# Neural-network predictions for real and hypothetical materials (not simulated directly)

We ran ML-r²SCAN on the crystalline TaZrN2–Al2O3 interface (remark: a learned potential made the glass; this method failed a lab check) and found that its effective work function of the metal on the dielectric is 4.53 eV.

We ran ML-r²SCAN on the AlSi3–SiO2 interface (remark: a learned potential made the glass; this method failed a lab check) and found that its effective work function of the metal on the dielectric is 3.96 eV.

We ran ML-r²SCAN on the Au3Hf–HfO2 interface, with 7 O/nm² at the interface (remark: a learned potential made the glass; this method failed a lab check) and found that its effective work function of the metal on the dielectric is 4.79 eV.

We ran ML-r²SCAN on the In3Sr–SiO2 interface (remark: a learned potential made the glass; this method failed a lab check) and found that its effective work function of the metal on the dielectric is 3.13 eV.

We ran ML-r²SCAN on Nb3Cu on amorphous HfO2 with 7 O/nm² between them (remark: a learned potential made the glass; this method failed a lab check) and found that its effective work function of the metal on the dielectric is 4.25 eV.

When the Cd3La–ZrO2 interface is calculated with ML-r²SCAN (remark: a learned potential made the glass; this method failed a lab check), the effective work function of the metal on the dielectric is 3.59 eV.

When the Co3Ir–SiO2 interface is calculated with ML-r²SCAN (remark: a learned potential made the glass; this method failed a lab check), the effective work function of the metal on the dielectric is 4.36 eV.

When the Ni3Pt–ZrO2 interface is calculated with ML-r²SCAN (remark: a learned potential made the glass; this method failed a lab check), the effective work function of the metal on the dielectric is 4.55 eV.

We ran ML-r²SCAN on the VRu–ZrO2 interface (remark: a learned potential made the glass; this method failed a lab check) and found that its effective work function of the metal on the dielectric is 4.13 eV.

When the Ti3W–ZrO2 interface is calculated with ML-r²SCAN (remark: a learned potential made the glass; this method failed a lab check), the effective work function of the metal on the dielectric is 3.76 eV.

When the Cd3Ti–Al2O3 interface is calculated with ML-r²SCAN (remark: a learned potential made the glass; this method failed a lab check), the effective work function of the metal on the dielectric is 3.74 eV.

We ran ML-r²SCAN on the crystalline Ta3Hf–ZrO2 interface (remark: a learned potential made the glass; this method failed a lab check) and found that its effective work function of the metal on the dielectric is 3.65 eV.

We ran ML-r²SCAN on the AsTc–Al2O3 interface (remark: a learned potential made the glass; this method failed a lab check) and found that its effective work function of the metal on the dielectric is 4.53 eV.

When the largely disordered PtY–Al2O3 interface is calculated with ML-r²SCAN (remark: a learned potential made the glass; this method failed a lab check), the effective work function of the metal on the dielectric is 3.40 eV.

When the Pt3Al–SiO2 interface is calculated with ML-r²SCAN (remark: a learned potential made the glass; this method failed a lab check), the effective work function of the metal on the dielectric is 4.87 eV.

When WFe on amorphous Al2O3 is calculated with ML-r²SCAN (remark: a learned potential made the glass; this method failed a lab check), the effective work function of the metal on the dielectric is 4.19 eV.

When Zr3Be on amorphous ZrO2 is calculated with ML-r²SCAN (remark: a learned potential made the glass; this method failed a lab check), the effective work function of the metal on the dielectric is 3.71 eV.

When the Ir3Cd–ZrO2 interface is calculated with ML-r²SCAN (remark: a learned potential made the glass; this method failed a lab check), the effective work function of the metal on the dielectric is 4.29 eV.

When the ScTa–SiO2 interface is calculated with ML-r²SCAN (remark: a learned potential made the glass; this method failed a lab check), the effective work function of the metal on the dielectric is 3.35 eV.

We ran ML-r²SCAN on the AlRh–HfSiO4 interface (remark: a learned potential made the glass; this method failed a lab check) and found that its effective work function of the metal on the dielectric is 4.37 eV.

We ran ML-r²SCAN on LuLa on amorphous ZrO2 (remark: a learned potential made the glass; this method failed a lab check) and found that its effective work function of the metal on the dielectric is 3.60 eV.

When the crystalline HfTiN2–HfO2 interface, with 2 O/nm² at the interface is calculated with ML-r²SCAN (remark: a learned potential made the glass; this method failed a lab check), the effective work function of the metal on the dielectric is 4.07 eV.

When the ScTi–SiO2 interface is calculated with ML-r²SCAN (remark: a learned potential made the glass; this method failed a lab check), the effective work function of the metal on the dielectric is 3.33 eV.

We ran ML-r²SCAN on the GaRe–SiO2 interface (remark: a learned potential made the glass; this method failed a lab check) and found that its effective work function of the metal on the dielectric is 4.22 eV.